Estimated by a model fitted to DFT

1. α-Ge, complex of a bismuth atom occupying a germanium site and chlorine at a germanium site: ML-estimated HSE06 (remark: shallow levels aren't counted) position of the 0/-1 level above the VBM 0.7 eV
2. monoclinic ZrO2, Be at a Zr site paired with a C_i interstitial: surrogate HSE06 (remark: shallow levels aren't counted) position of the -1/-2 level above the VBM 3.87 eV
3. 4H-SiC (P63mc), Al_Si-Bi_Si pair: ML-predicted HSE06 (remark: shallow levels aren't counted) ε(0/-2) referenced to the valence band edge 2.81 eV
4. diamond, As on the C site paired with Y replacing a C atom: surrogate HSE06 (remark: shallow levels aren't counted) +2/+1 ionization level above the VBM 1.34 eV
5. Si2N2O (Cmc21), Al on Si's site next to Ta on Si's site: ML-estimated HSE06 (remark: shallow levels aren't counted) thermodynamic charge transition level (-1/-2) from the valence band 5.44 eV
6. zinc-blende GaAs, La_Ga-Zn_Ga pair: ML-predicted HSE06 (remark: shallow levels aren't counted) ε(0/-1) above the valence band maximum 0.1 eV
7. β-Si3N4, single Mn atom replacing Si immediately neighbouring a vacant Si site: surrogate HSE06 (remark: shallow levels aren't counted) energy of the -3/-4 transition above the valence band top 3.65 eV
8. wurtzite BeO, nearest-neighbor pair of an iron atom occupying a beryllium site and a calcium atom occupying a beryllium site: surrogate HSE06 (remark: shallow levels aren't counted) position of the +1/0 level above the VBM 3.51 eV
9. hexagonal GaN, arsenic substituting for nitrogen next to a selenium atom occupying a nitrogen site: ML-predicted HSE06 (remark: shallow levels aren't counted) energy of the +2/+1 transition above the valence band top 0.29 eV
10. HfZrO4 (Pc), La replacing a Hf atom beside a Fe atom occupying a Zr site, an ordered alloy: ML-estimated HSE06 (remark: shallow levels aren't counted) +1/0 thermodynamic level (from VBM) 0.77 eV
11. monoclinic HfO2 (P21/c), one C atom in place of a host O atom directly beside a single Be interstitial: estimated HSE06 (remark: shallow levels aren't counted) transition level for +2/0 relative to the VBM 2.32 eV
12. 2H-WS2 (P63/mmc), Zn atom occupying a W site next to Zr in place of one W atom: ML-estimated HSE06 (remark: shallow levels aren't counted) -2/-3 level relative to the VBM 1.25 eV
13. alpha-quartz GeO2 (P3121), Al_Ge-Mg_Ge pair: surrogate HSE06 (remark: shallow levels aren't counted) location of ε(-1/-2) above the valence band edge 3.38 eV
14. alpha-quartz SiO2, K on Si's site next to P on Si's site: surrogate HSE06 (remark: shallow levels aren't counted) ε(0/-1) above the valence band maximum 2.56 eV
15. alpha-Al2O3 (R-3c), single Ca atom replacing Al as a nearest neighbour of the Nb_Al substitutional defect: ML-predicted HSE06 (remark: shallow levels aren't counted) -2/-3 level, VBM-referenced 8.09 eV
16. MgO (Fm-3m), nearest-neighbor pair of titanium replacing a magnesium atom and tin in place of one magnesium atom: ML-estimated HSE06 (remark: shallow levels aren't counted) ε(+1/0) − E_V 4.97 eV
17. bulk hexagonal BN, nearest-neighbor pair of oxygen substituting for nitrogen and indium replacing a boron atom: ML-estimated HSE06 (remark: shallow levels aren't counted) ε(0/-1) above the valence band maximum 3.87 eV
18. β-Ga2O3, V_O-Na_i complex: ML-HSE06 (remark: shallow levels aren't counted) ε(+3/+1) − E_V 2.4 eV
19. zinc-blende SiGe (F-43m), Fe on Si's site next to S on Ge's site, an ordered alloy: surrogate HSE06 (remark: shallow levels aren't counted) +1/0 ionization level above the VBM 0.62 eV
20. rutile SnO2, Si occupying one Sn site and a single Lu atom replacing Sn side by side: ML-predicted HSE06 (remark: shallow levels aren't counted) +2/+1 level, VBM-referenced 0.02 eV
21. cubic indium sesquioxide, complex formed by interstitial vanadium and a Ge dopant on an In site: surrogate hybrid DFT (HSE06) (remark: shallow levels aren't counted) transition level above valence band (+4/+3) 1.7 eV
22. diamond cubic Si (Fd-3m), Zn at a site normally held by Si with a single Sc atom replacing Si as its nearest neighbour: ML-HSE06 (remark: shallow levels aren't counted) +1/0 level, VBM-referenced 0.12 eV